Output of a DFT surrogate for known or invented materials (not calculations).

cubic Ca$_3$ZnO in Pm$\bar{3}$m, no. 221
functional: ML-r2SCAN
hydrostatic bulk modulus: 49 GPa

cubic Pd$_3$Si in Pm$\bar{3}$n, no. 223
functional: ML-r2SCAN
hydrostatic bulk modulus: 189 GPa

monoclinic Zr$_4$IrF in C2/m, no. 12
functional: ML-r2SCAN
hydrostatic bulk modulus: 129 GPa

tetragonal NpTaPO$_6$ in I4/m, no. 87
functional: ML-r²SCAN+U
hydrostatic bulk modulus: 153 GPa

monoclinic NiTeF$_2$ in P2/c, no. 13
functional: ML-r²SCAN+rVV10
hydrostatic bulk modulus: 40 GPa

TbCu4Au intermetallic in F-43m, No. 216
functional: ML-r2SCAN
hydrostatic bulk modulus: 132 GPa

rhombohedral Ti$_2$Ag$_5$ in R$\bar{3}$m, no. 166
functional: ML-r2SCAN
hydrostatic bulk modulus: 107 GPa

Y8P3S4 in R-3m
functional: ML-r²SCAN+rVV10
hydrostatic bulk modulus: 86 GPa

tetragonal Ca$_3$Sc$_2$O$_6$ in I4/mmm, no. 139
functional: ML-r2SCAN
hydrostatic bulk modulus: 120 GPa

tetragonal LaRu$_4$Ge$_4$ in I4/m, no. 87
functional: ML-r2SCAN
hydrostatic bulk modulus: 150 GPa

tetragonal Ba$_2$Ca$_2$As$_2$Te in I4/mmm, no. 139
functional: ML-r²SCAN+rVV10
hydrostatic bulk modulus: 37 GPa

orthorhombic YHf$_2$ScAl$_4$Ni$_4$ in Pmmm, no. 47
functional: ML-r2SCAN
hydrostatic bulk modulus: 125 GPa

monoclinic AsCu$_2$Pt$_2$ in C2/m, no. 12
functional: ML-r2SCAN
hydrostatic bulk modulus: 171 GPa

HfS in P-6m2
functional: ML-r2SCAN
hydrostatic bulk modulus: 159 GPa

Mo2Pd3 in I4/mmm
functional: ML-r2SCAN
hydrostatic bulk modulus: 225 GPa

tetragonal LaCuAsIr$_3$SO$_5$ in P4/nmm, no. 129
functional: ML-r2SCAN
hydrostatic bulk modulus: 155 GPa

Zr4C3Ga in R-3m
functional: ML-r2SCAN
hydrostatic bulk modulus: 168 GPa

MgY4Ag in P4/mmm
functional: ML-r2SCAN
hydrostatic bulk modulus: 46 GPa

CaZr4(AsO4)6 in R-3
functional: ML-r2SCAN
hydrostatic bulk modulus: 52 GPa

rhombohedral NbAlMo$_2$Ga$_4$ in R$\bar{3}$m, no. 166
functional: ML-r2SCAN
hydrostatic bulk modulus: 165 GPa

trigonal Mg$_6$IrPt$_2$ in P$\bar{3}$m1, no. 164
functional: ML-r2SCAN
hydrostatic bulk modulus: 89 GPa

hexagonal Zr$_3$Mg$_3$RhIrCu in P$\bar{6}$, no. 174
functional: ML-r2SCAN
hydrostatic bulk modulus: 111 GPa

orthorhombic Na$_3$Mn$_4$TcO$_{16}$ in Pmn2$_1$, no. 31
functional: ML-r²SCAN+U
hydrostatic bulk modulus: 33 GPa

Sr2MnHfO6 in Fm-3m
functional: ML-r²SCAN+U
hydrostatic bulk modulus: 185 GPa